Task: estimate the ML-r2SCAN result for amorphous Ga48Al37Y15 oxide (remark: a learned potential made the glass).
Answer: ΔE_form -2.79 eV/atom

Task: estimate the ML-r²SCAN+rVV10 with HSE06 band edges result for P-1 CaGe2O5(10-1) on R-3m RbHoSe2(10-14) (remark: 4f levels left out).
Answer: VBM of the film relative to the substrate -2.55 eV

Task: estimate the ML-r²SCAN+rVV10 with HSE06 band edges result for hafnium-site aluminum in hafnium sulfide (HfS2) (space group No. 194) (remark: further charges may be stable).
Answer: acceptor ionization energy (-/0) 0.33 eV

Q: What does ML-HSE06 give for the (010) facet of potassium strontium cadmium phosphide (K2SrCdP2) (space group No. 26) (from the bulk band edges)?
A: The VBM depth below vacuum is 2.01 eV.